Estimates for ideal, clean interfaces

{"formula": "rhombohedral RbDyO2(0001) on top of trigonal MgI2(0001)", "xc": "ML-r2SCAN+rVV10", "work of separation W_sep [J/m2]": 0.17}
{"formula": "rhombohedral Ni3S2(10-11) on top of rhombohedral Ba2NF(0001)", "xc": "ML-r2SCAN+rVV10", "remark": "this method failed a lab check: work of separation", "work of separation W_sep [J/m2]": 0.76}
{"formula": "F-43m LiAlSi(110) on P42/mnm TiO2(110)", "xc": "ML-r2SCAN+rVV10", "work of separation W_sep [J/m2]": 1.23}
{"formula": "I41/amd LuVO4(100) on P61 In2Se3(10-10)", "xc": "ML-r2SCAN+rVV10", "work of separation W_sep [J/m2]": 0.43}
{"formula": "monoclinic As2Se3(010) on top of tetragonal BaZrN2(001)", "xc": "ML-r2SCAN+rVV10", "work of separation W_sep [J/m2]": 0.59}
{"formula": "body-centered tetragonal In(110) on top of cubic GeTe(100)", "xc": "ML-r2SCAN+rVV10", "remark": "this method failed a lab check: work of separation", "work of separation W_sep [J/m2]": 0.62}
{"formula": "orthorhombic Al4CO4(110) on top of rhombohedral MgTiO3(0001)", "xc": "ML-r2SCAN+rVV10", "work of separation W_sep [J/m2]": 1.75}
{"formula": "rutile RuO2(101) on top of cubic K2Se(111)", "xc": "ML-r2SCAN+rVV10", "remark": "this method failed a lab check: work of separation", "work of separation W_sep [J/m2]": 0.53}
{"formula": "tetragonal Ba2CaWO6(101) on top of trigonal Pr2O3(0001)", "xc": "ML-r2SCAN+rVV10", "work of separation W_sep [J/m2]": 1.02}
{"formula": "cubic Fe(111) on top of Chevrel-phase Mo3Te4(01-12)", "xc": "ML-r2SCAN+rVV10", "work of separation W_sep [J/m2]": 1.9}
{"formula": "hexagonal NbN(10-10) on top of cubic VH2(110)", "xc": "ML-r2SCAN+rVV10", "work of separation W_sep [J/m2]": 3.49}
{"formula": "orthorhombic SnS(100) on top of cubic KZnF3(110)", "xc": "ML-r2SCAN+rVV10", "work of separation W_sep [J/m2]": 0.37}
{"formula": "Al3Sc(111)/N-ended MoN(11−20) interface", "xc": "ML-r2SCAN+rVV10", "remark": "this method has passed no lab check, and failed one on pairs that react", "work of separation W_sep [J/m2]": 2.5}
{"formula": "1T'-MoTe2(001) on top of orthorhombic CuTe(001)", "xc": "ML-r2SCAN+rVV10", "work of separation W_sep [J/m2]": 0.27}
{"formula": "R-3m Sb(0001) on Pm-3m AuZn(110)", "xc": "ML-r2SCAN+rVV10", "work of separation W_sep [J/m2]": 0.85}
{"formula": "orthorhombic Cu2GeTe3(010) on top of cubic Rb2O(110)", "xc": "ML-r2SCAN+rVV10", "remark": "this method failed a lab check: work of separation", "work of separation W_sep [J/m2]": 1.02}
{"formula": "C15 YPt2(100) on top of tetragonal Si3Ge(112) [diamond structure (110)]", "xc": "ML-r2SCAN+rVV10", "remark": "this method failed a lab check: work of separation", "work of separation W_sep [J/m2]": 3.04}
{"formula": "tetragonal SnO2(100) on top of cubic GaP(110)", "xc": "ML-r2SCAN+rVV10", "work of separation W_sep [J/m2]": 1.31}
{"formula": "R-3m SrUO4(01-12) on Amm2 La4O4Se3(100)", "xc": "ML-r2SCAN+rVV10", "work of separation W_sep [J/m2]": 0.7}
{"formula": "CrB-type TaB(001) on top of rock-salt MgO(100)", "xc": "ML-r2SCAN+rVV10", "remark": "this method failed a lab check: work of separation", "work of separation W_sep [J/m2]": 1.61}
{"formula": "Pm-3m NdHg(110) on C2/m TaSb2(001)", "xc": "ML-r2SCAN+rVV10", "work of separation W_sep [J/m2]": 2.46}
{"formula": "Pnma Ni2Si(001) on Pmmn Ag3Sn(100)", "xc": "ML-r2SCAN+rVV10", "work of separation W_sep [J/m2]": 2.34}
{"formula": "P63/mmc Nd(0001) on Pnma Sr2Si(001)", "xc": "ML-r2SCAN+rVV10", "remark": "this method failed a lab check: work of separation", "work of separation W_sep [J/m2]": 1.23}
{"formula": "CoAl(110)/4H-structured SiC(10−10) interface", "xc": "ML-r2SCAN+rVV10", "remark": "this method failed its lab check", "work of separation W_sep [J/m2]": 2.97}
{"formula": "orthorhombic NiGe(101) on top of cubic ScNiBi(110)", "xc": "ML-r2SCAN+rVV10", "remark": "this method failed a lab check: work of separation", "work of separation W_sep [J/m2]": 2.34}
{"formula": "WC-type MoP(10-10) on top of orthorhombic SrCaSi(100)", "xc": "ML-r2SCAN+rVV10", "remark": "this method failed a lab check: work of separation", "work of separation W_sep [J/m2]": 1.6}
{"formula": "cubic FeCo(110) on top of cubic ZrIr3(110)", "xc": "ML-r2SCAN+rVV10", "work of separation W_sep [J/m2]": 5.02}
{"formula": "tetragonal TaO2(110) on top of hexagonal Be(10-10)", "xc": "ML-r2SCAN+rVV10", "work of separation W_sep [J/m2]": 1.7}
{"formula": "I4/mcm CoSn2(100) on P63/mmc Ta2AlC(0001)", "xc": "ML-r2SCAN+rVV10", "work of separation W_sep [J/m2]": 3.01}
{"formula": "B2 VTc(100) on top of cubic SrTl(100)", "xc": "ML-r2SCAN+rVV10", "work of separation W_sep [J/m2]": 2.56}
{"formula": "La(001)/NaTaO3(010) interface", "xc": "ML-r2SCAN+rVV10", "remark": "this method failed a lab check: a work of adhesion's change between two substrates", "work of separation W_sep [J/m2]": 1.17}
{"formula": "L21 Co2FeAl(100) on top of fcc Al(110)", "xc": "ML-r2SCAN+rVV10", "work of separation W_sep [J/m2]": 4.68}